Surrogate-model predictions

When Pr (0001) with a Ti5Si3 (0001) overlayer is calculated with ML-r2SCAN+rVV10, the work of separation is 2.64 J/m².

When Mo (110)/LaPO4 (001) is calculated with ML-r2SCAN+rVV10 (remark: this method failed a lab check: a work of adhesion's change between two substrates), the work of separation is 1.1 J/m².

We ran ML-r2SCAN+rVV10 on SiC2N4 (100) with an InTe (100) overlayer (remark: this method failed a lab check: work of separation) and found that its work of separation is 0.59 J/m².

We ran ML-r2SCAN+rVV10 on Pr2O2Se (0001) with a Ni3Sn4 (001) overlayer (remark: this method failed a lab check: work of separation) and found that its work of separation is 0.94 J/m².

When Ca2Si (011) with a Ti5Si3 (10-10) overlayer is calculated with ML-r2SCAN+rVV10 (remark: this method failed a lab check: work of separation), the work of separation is 2.13 J/m².

We ran ML-r2SCAN+rVV10 on Ba2HfS4 (001) with a SrCaSn (100) overlayer and found that its work of separation is 0.98 J/m².

We ran ML-r2SCAN+rVV10 on Mg2GeO4 (110) with a NiAl (110) overlayer (remark: this method failed a lab check: work of separation) and found that its work of separation is 1.83 J/m².

When P42/mnm CoGa3(001) on I-43m Li3NbO4(100) is calculated with ML-r2SCAN+rVV10 (remark: this method failed a lab check: work of separation), the work of separation is 0.68 J/m².